Estimates, from a fitted model

ML-estimated incompressibility [GPa]
GdI: 33.3
Ir2NaAs2: 66
Fe0.86Cr0.14: 142
CuAlSb2: 64
Nb0.44Mo0.56B2: 289
SrS2O5: 29.7
CrGd3S6: 83
CoN3: 107
PdEr2BaO5: 145
Rb0.05Nb0.95P: 174
TlMo2C: 175
RhPtGaV: 211
SrVAsO5: 70
SeNiCoFe: 91
Ru71Si29: 267
Co5Tb3O12: 193